Neural-network predictions for known or invented materials

compound	functional	remark	work per unit area to separate the interface without relaxation [J/m2]
CoOs gate electrode on amorphous Al2O3	ML-r2SCAN meta-GGA	a learned potential made the glass	1.7
largely disordered Y3La gate electrode on amorphous Al2O3	ML-r2SCAN meta-GGA	a learned potential made the glass	4.4
crystalline Re3W gate electrode on amorphous ZrO2	ML-r2SCAN meta-GGA	a learned potential made the glass	2.6
Lu3Ga gate electrode on amorphous SiO2	ML-r2SCAN meta-GGA	a learned potential made the glass	3.1
AuPd gate electrode on amorphous HfO2, with 4.5 interfacial O atoms per nm²	ML-r2SCAN meta-GGA	a learned potential made the glass	2.3
largely disordered La3Cu gate electrode on amorphous Al2O3	ML-r2SCAN meta-GGA	a learned potential made the glass	3.8
BaCo gate electrode on amorphous Al2O3, with 2 interfacial O atoms per nm²	ML-r2SCAN meta-GGA	a learned potential made the glass	2.1
Cu3Rh gate electrode on amorphous HfO2	ML-r2SCAN meta-GGA	a learned potential made the glass	1.5
Ir3Zr on amorphous ZrO2	ML-r2SCAN meta-GGA	a learned potential made the glass	3.1
Ir3Ni gate electrode on amorphous HfSiO4	ML-r2SCAN meta-GGA	a learned potential made the glass	1.0
SnV gate electrode on amorphous Al2O3	ML-r2SCAN meta-GGA	a learned potential made the glass	0.4
crystalline Pt3Al gate electrode on amorphous ZrO2	ML-r2SCAN meta-GGA	a learned potential made the glass	1.9
crystalline TiWN2 on amorphous HfSiO4 with 7 O/nm² between them	ML-r2SCAN meta-GGA	a learned potential made the glass	2.8
crystalline Ta3Ru on amorphous ZrO2	ML-r2SCAN meta-GGA	a learned potential made the glass	3.6
Ti3Sn gate electrode on amorphous Al2O3	ML-r2SCAN meta-GGA	a learned potential made the glass	1.6
V3Ru gate electrode on amorphous HfO2	ML-r2SCAN meta-GGA	a learned potential made the glass	3.2
largely disordered BeZn gate electrode on amorphous HfO2	ML-r2SCAN meta-GGA	a learned potential made the glass	2.7
crystalline Sr gate electrode on amorphous HfSiO4	ML-r2SCAN meta-GGA	a learned potential made the glass	2.8
crystalline MoTiC2 on amorphous ZrO2	ML-r2SCAN meta-GGA	a learned potential made the glass	1.5
largely disordered PbTa gate electrode on amorphous ZrO2	ML-r2SCAN meta-GGA	a learned potential made the glass	1.1
Ru3W gate electrode on amorphous Al2O3, with 7 interfacial O atoms per nm²	ML-r2SCAN meta-GGA	a learned potential made the glass	1.7
Sb3Ti gate electrode on amorphous SiO2	ML-r2SCAN meta-GGA	a learned potential made the glass	0.1
crystalline Ru3Ca gate electrode on amorphous HfO2, with 4.5 interfacial O atoms per nm²	ML-r2SCAN meta-GGA	a learned potential made the glass	3.1
crystalline TaC gate electrode on amorphous HfSiO4, with 4.5 interfacial O atoms per nm²	ML-r2SCAN meta-GGA	a learned potential made the glass	2.8